Estimates, from a fitted model

Each compound, then its ML-estimated thermal conductivity [W/mK]
Zr$_{0.9}$Ti$_{0.1}$CoSb: 12
K$_{9}$Al$_{3}$InAs$_{7}$: 1.0
KAg$_{2}$HgI$_{4}$: 0.21
Cs$_{2}$Ag$_{16}$Sn$_{2}$Se$_{13}$: 0.21
LiY$_{0.12}$Lu$_{0.88}$F$_{4}$: 4.0
Nd$_{3}$Ni$_{3}$Sb$_{4}$: 6.1
ordered Li$_{0.25}$Na$_{0.75}$Cl: 3.3
Ag$_{0.9}$Na$_{0.1}$Cl: 0.36
BaAl$_{2}$SiS$_{6}$: 1.1
Ca$_{0.9878}$Ba$_{0.0202}$Mg$_{0.984}$Fe$_{0.005}$Sr$_{0.003}$C$_{2}$O$_{6}$: 5.1
B0.25Ga0.75N: 20
Ge0.8Sn0.2: 7.9
Fe$_{3}$Cd$_{4}$ClO$_{8}$: 4.1
Sc$_{0.96}$Yb$_{0.04}$TbO$_{3}$: 2.5
Tm$_{0.95}$Gd$_{0.05}$Te$_{3}$: 23
RbYO$_{2}$: 4.1
Cu$_{1.78}$O$_{0.2}$Se$_{0.8}$: 1.0
NaY$_{0.23}$Sc$_{0.77}$F$_{4}$: 3.3
As$_{1.84}$Bi$_{0.16}$O$_{3}$: 1.5
Cs$_{6}$ZnCl$_{8}$: 0.51
Y$_{3}$Bi$_{4}$Ni$_{3}$: 3.5
Al$_{2}$Zn$_{3}$Ge$_{3}$O$_{12}$ (No. 230): 4.3
HgSe0.03S0.97 (P3221): 0.76
Zn$_{0.95}$Be$_{0.05}$O: 18